# Machine-learning estimates for real and hypothetical materials

Task: estimate the ML-r2SCAN+rVV10 result for In0.39Sn0.37Ga0.17Hf0.07Ox glass (remark: a learned potential made the glass).
Answer: formation energy per atom (E_form) -2.0 eV atom⁻¹